Estimates for ideal, clean interfaces

[ML-r²SCAN+rVV10] film of chromium(111) on rubidium oxide (111) (remark: this method failed a lab check: work of separation): W_sep = 0.43 J/m2
[ML-r²SCAN+rVV10] film of Cu15Si4(100) on Ca4P2O(001) (remark: this method failed a lab check: work of separation): W_sep = 1.69 J/m2
[ML-r²SCAN+rVV10] film of indium(I) iodide (010) on Rb2P3(001): W_sep = 0.34 J/m2
[ML-r²SCAN+rVV10] film of gadolinium niobate (010) on YCuO2(10-10): W_sep = 1.28 J/m2
[ML-r²SCAN+rVV10] P63mc CdS(11-20) on Fm-3m Tl2PtCl6(100): W_sep = 0.3 J/m2
[ML-r²SCAN+rVV10] film of vanadium phosphide (10-10) on fcc cobalt(100): W_sep = 3.42 J/m2
[ML-r²SCAN+rVV10] film of niobium-germanium(100) on tungsten diphosphide (010): W_sep = 3.62 J/m2
[ML-r²SCAN+rVV10] film of dinickel silicide (101) on zinc chromite (110) (remark: this method failed a lab check: work of separation): W_sep = 1.89 J/m2
[ML-r²SCAN+rVV10] film of RbTbS2(10-14) on KPrO2(0001): W_sep = 0.45 J/m2
[ML-r²SCAN+rVV10] film of iron platinum (001) on platinum(100): W_sep = 6.5 J/m2
[ML-r²SCAN+rVV10] film of indium(110) on NdZn(110): W_sep = 1.76 J/m2
[ML-r²SCAN+rVV10] film of palladium(100) on NdCd(111): W_sep = 3.92 J/m2
[ML-r²SCAN+rVV10] film of V3Ge(111) on potassium phosphide (10-10) (remark: this method failed a lab check: work of separation): W_sep = 0.96 J/m2
[ML-r²SCAN+rVV10] film of trimolybdenum silicide (110) on sodium fluoride (100) (remark: this method failed a lab check: work of separation): W_sep = 0.86 J/m2
[ML-r²SCAN+rVV10] zircon-type yttrium orthovanadate (100)/zinc(0001) interface (remark: this method failed a lab check: a work of adhesion's change between two substrates): W_sep = 0.47 J/m2
[ML-r²SCAN+rVV10] film of ditantalum nitride (0001) on copper(110): W_sep = 4.29 J/m2
[ML-r²SCAN+rVV10] Pm-3m LaZn(110) on Pmmn Cu3Ge(100): W_sep = 2.32 J/m2
[ML-r²SCAN+rVV10] film of yttrium dodecaboride (111) on ZrNi3(0001): W_sep = 5.43 J/m2
[ML-r²SCAN+rVV10] film of TlErS2(0001) on gallium phosphide (111)A: W_sep = 0.44 J/m2
[ML-r²SCAN+rVV10] film of ruthenium diboride (001) on MgAu(100): W_sep = 3 J/m2
[ML-r²SCAN+rVV10] film of calcium sulfide (100) on LaOS(201): W_sep = 0.78 J/m2
[ML-r²SCAN+rVV10] film of copper gallium sulfide (101) on lithium zinc phosphide (110): W_sep = 0.99 J/m2
[ML-r²SCAN+rVV10] zircon-type yttrium orthovanadate (100)/aluminum(111) interface (remark: this method failed a lab check: a work of adhesion's change between two substrates): W_sep = 0.86 J/m2
[ML-r²SCAN+rVV10] film of BaAgP(10-10) on gallium antimonide (110): W_sep = 0.76 J/m2
[ML-r²SCAN+rVV10] film of iron(II) fluoride (110) on trigonal silica(10-11): W_sep = 1.74 J/m2
[ML-r²SCAN+rVV10] P63/mmc CaIn2P2(10-10) on Fm-3m NaCl(110): W_sep = 0.33 J/m2
[ML-r²SCAN+rVV10] film of tetragonal molybdenum dioxide (001) on PtAl(100): W_sep = 2.44 J/m2
[ML-r²SCAN+rVV10] film of dititanium nitride (210) on HoTl(111): W_sep = 2.71 J/m2
[ML-r²SCAN+rVV10] film of monoclinic molybdenum dioxide (010) on AlGaN2(100) [wurtzite (11-20)] (remark: this method failed a lab check: work of separation): W_sep = 2.02 J/m2
[ML-r²SCAN+rVV10] film of rhombohedral germanium telluride (11-20) on Ca2AsI(10-14): W_sep = 0.63 J/m2
[ML-r²SCAN+rVV10] film of chromium monoboride (010) on strontium fluoride (111) (remark: this method failed a lab check: work of separation): W_sep = 0.71 J/m2
[ML-r²SCAN+rVV10] SrO-ended cubic perovskite-type strontium titanate (001)/scandium(0001) interface (remark: this method failed a lab check: a work of adhesion's change between two substrates): W_sep = 1.67 J/m2